Surrogate-model predictions

Within ML-r2SCAN+rVV10, NiSb(10-10)/SiTe2(0001) is found to have a W_sep of 0.45 J m⁻².
Ru2Si(100)/LiC(101) was studied in ML-r2SCAN+rVV10 (remark: this method failed a lab check: work of separation), where its W_sep equals 2.15 J m⁻².
Within ML-r2SCAN+rVV10, ThRh3(100)/TiSi2(010) (Fddd) is found to have a W_sep of 5.08 J m⁻².
Ta2C(01-11)/BaTe2(101) was studied in ML-r2SCAN+rVV10 (remark: this method failed a lab check: work of separation), where its W_sep equals 2.19 J m⁻².
Ti2O(10-10)/AgAlTe2(101) was studied in ML-r2SCAN+rVV10 (remark: this method failed a lab check: work of separation), where its W_sep equals 2.46 J m⁻².
AlSb(110)/BeS(110) was studied in ML-r2SCAN+rVV10, where its W_sep equals 0.2 J m⁻².
Al-terminated Ti3AlC2(0001) with a Rh(001) overlayer was studied in ML-r2SCAN+rVV10 (remark: this method has passed no lab check, and failed one on pairs that react), where its W_sep equals 5.59 J m⁻².
WSi2(001)/CuInO2(01-12) was studied in ML-r2SCAN+rVV10 (remark: this method failed a lab check: work of separation), where its W_sep equals 2.19 J m⁻².
Pm-3m Ba3SnO(100) on P63/mmc Re(10-10) was studied in ML-r2SCAN+rVV10, where its W_sep equals 2.11 J m⁻².
Within ML-r2SCAN+rVV10, ZrIr3(110)/Pd(100) is found to have a W_sep of 4.56 J m⁻².
Within ML-r2SCAN+rVV10, P21/m Ir4Si5(001) on I-42d CuBSe2(110) (remark: this method failed a lab check: work of separation) is found to have a W_sep of 1.21 J m⁻².
Ga(001)/VB(001) was studied in ML-r2SCAN+rVV10, where its W_sep equals 3.33 J m⁻².
Nb(110) on BiOCl(001) (matlockite structure) was studied in ML-r2SCAN+rVV10 (remark: this method failed a lab check: a work of adhesion's change between two substrates), where its W_sep equals 1.2 J m⁻².
Within ML-r2SCAN+rVV10, ZrSi(010)/InF3(10-14) (remark: this method failed a lab check: work of separation) is found to have a W_sep of 1.1 J m⁻².
Within ML-r2SCAN+rVV10, Tl(0001)/InN(0001)A (remark: this method failed a lab check: work of separation) is found to have a W_sep of 1.12 J m⁻².
CuSe2(101)/Cu2GeTe3(010) was studied in ML-r2SCAN+rVV10, where its W_sep equals 0.46 J m⁻².
TiC(100)/Cs2TeBr6(100) was studied in ML-r2SCAN+rVV10 (remark: this method failed a lab check: work of separation), where its W_sep equals 0.18 J m⁻².
Within ML-r2SCAN+rVV10, TiAlN2(110) [rock salt (100)]/Ta2Ni(110) is found to have a W_sep of 3.15 J m⁻².
Within ML-r2SCAN+rVV10, IrGe4(10-10)/hexagonal NbN(10-11) is found to have a W_sep of 3.29 J m⁻².
Within ML-r2SCAN+rVV10, Fm-3m Pb(100) on Fm-3m HfO2(110) (remark: this method failed a lab check: work of separation) is found to have a W_sep of 0.64 J m⁻².
YScO3(100)/MgGeP2(110) was studied in ML-r2SCAN+rVV10, where its W_sep equals 1.49 J m⁻².
Pb(100)/NbSi2(10-10) was studied in ML-r2SCAN+rVV10, where its W_sep equals 1.73 J m⁻².
Nb3Au(110)/TaB(001) was studied in ML-r2SCAN+rVV10, where its W_sep equals 5.05 J m⁻².
MoC(10-10)/CoGe2(110) was studied in ML-r2SCAN+rVV10, where its W_sep equals 3.71 J m⁻².